At the ML-r2SCAN level, Ta5VRh2 (P-4m2) shows a daylight through a 10 nm film of 10.8 %. At the ML-r2SCAN level, W5Ta4Cr (P4/mmm) shows a daylight through a 10 nm film of 22.9 %. At the ML-r2SCAN level, HfGa2In (P4/mmm) shows a daylight through a 10 nm film of 20.0 %. At the ML-r2SCAN level, ScSn4Au (F-43m) shows a daylight through a 10 nm film of 15.4 %. According to ML-r2SCAN, Sc2PtCo6 (Pbam) has a daylight through a 10 nm film of 20.1 %. According to ML-r2SCAN, CdZn11 (I41/amd) has a daylight through a 10 nm film of 8.58 %. At the ML-r2SCAN level, Ti3In7 (C2/m) shows a daylight through a 10 nm film of 19.4 %. At the ML-r2SCAN level, Ca2Ni4Ga3Sn (P-4m2) shows a daylight through a 10 nm film of 35.4 %. According to ML-r2SCAN, GaSiPd12Ru2 (Pmmm) has a daylight through a 10 nm film of 18.2 %. According to ML-r2SCAN, Y2V6In8Ge5 (R3) has a daylight through a 10 nm film of 17.7 %. At the ML-r2SCAN level, Sr2Y3Ag6GeBPt9 (I4/mmm) shows a daylight through a 10 nm film of 28.6 %. At the ML-r2SCAN level, Sc4RhIr2Zn (R-3m) shows a daylight through a 10 nm film of 42.1 %. At the ML-r2SCAN level, Ho6Mg5ZnCo6Rh (P31m) shows a daylight through a 10 nm film of 23.6 %. According to ML-r2SCAN, V3AlBa (Pm-3m) has a daylight through a 10 nm film of 22.3 %. According to ML-r2SCAN, Y4PtCd (Amm2) has a daylight through a 10 nm film of 30.6 %. According to ML-r2SCAN, Lu2SrGa6 (P6/mmm) has a daylight through a 10 nm film of 29.9 %. According to ML-r2SCAN, Cd14AlSb (Pm) has a daylight through a 10 nm film of 14.5 %. According to ML-r2SCAN, AcCoC2 (Amm2) has a daylight through a 10 nm film of 31.2 %. According to ML-r2SCAN, ScCoIrIn (F-43m) has a daylight through a 10 nm film of 26.4 %. At the ML-r2SCAN level, La4Hf4U3GaSiN6 (P3) shows a daylight through a 10 nm film of 31.1 %. At the ML-r2SCAN level, Zr6Ga2B (P-62m) shows a daylight through a 10 nm film of 25.0 %. At the ML-r2SCAN+rVV10 level, PrTe2Se (Cmcm) shows a daylight through a 10 nm film of 71.0 %. At the ML-r2SCAN level, Y3Ga11Ni4Rh2 (Pmm2) shows a daylight through a 10 nm film of 26.1 %. According to ML-r2SCAN, Ca2PtCu4Ga3 (Pmm2) has a daylight through a 10 nm film of 35.2 %.